Surrogate-model predictions (not calculations).

1. (11-28)-oriented MgTi4C2N3 surface (#194): ML-RPBE adsorption energy of N by RPBE -0.58 eV